Estimates, from a fitted model

For each compound: ML-estimated band gap E_g [electronvolts]; ML-estimated characteristic Debye temperature [kelvin]
zinc manganese indium selenide (Zn0.97Mn0.03In2Se4) | 1.84, 210
MoO1.39Se0.61 (P6_3/mmc) | 1.56, 380
Ba4Bi3O8Cl | 3.06, 210
Nb4GaO8 | 0.40, 480
MoSe1.85O0.15 | 1.46, 260
BaGaSiH2Cl3 | 4.68, 220
Re3S7Br7 | 1.44, 150
Sr2NdNbO6 | 3.88, 420
Li2Se0.8S0.2 | 3.72, 420
Cs2Hg3(SnSe4)2 | 1.90, 130
Ho2Mo(ZnO2)6 | 3.03, 390
In5Ag0.41Cu0.59S8 | 1.45, 250
calcium zirconium molybdenum oxide (CaZrMo3O12) | 3.27, 350
potassium sodium aluminum sulfide (K2NaAl3S6) (C2/c) | 4.20, 280
Hg3Te2F2 | 2.20, 130
Er3Mg0.5Si0.96Ge0.04S7 | 2.72, 300
aluminum copper sulfide (Al5CuS8) | 2.87, 450
barium cadmium gold sulfide (Ba0.2Cd0.8Au2S2) | 1.95, 140
Hg2GeS4 | 2.18, 190
CdTe3P | 1.48, 150
Li2SiHgSe4 | 2.16, 210
K2PtC4S4N4 | 3.02, 190
Te0.94O0.06 | 0.44, 150
neodymium niobium titanium oxide (NdNbTiO6) | 3.54, 470
Na3As0.4Sb0.6S3 | 2.57, 250
NdBTe3 | 0.93, 180
potassium gallium tin sulfide (KGaSnS4) | 2.81, 210
NaHoGe2Te2S2 | 1.17, 210
Lu4Br7 | 1.39, 160
vanadium yttrium oxide (V2Y4O11) | 2.98, 470
aluminum sulfide (AlS) | 2.64, 320
K0.1YTl0.9S2 | 2.15, 230